{"compound": "GaP/GaP0.375As0.625 interface on a (110) In0.25Al0.75P substrate", "method": "ML-HSE06 + SOC", "remark": "this method failed a lab check", "conduction-band offset (GaAs0.625P0.375 minus GaP) [eV]": 0.09}
{"compound": "Y6InGa5", "space_group": "Immm", "method": "ML-r²SCAN", "unscreened plasma frequency [eV]": 3.40}
{"compound": "tetragonal ScCu4Si2", "space_group": "P42/mnm, #136", "method": "ML-r²SCAN", "electron-phonon resistivity at 300 K [micro-ohm cm]": 17.2}
{"compound": "SnS", "space_group": "P63mc", "system": "(11-21) surface", "method": "ML-r²SCAN", "specific surface energy [J/m²]": 0.15}